Surrogate-model predictions

Formula & Theory & Work of separation (WoS) [J/m2] \\
\hline
P63/mmc Sm(0001) on I4/mmm TiGa3(001) & surrogate r²SCAN+rVV10 & 2.8 \\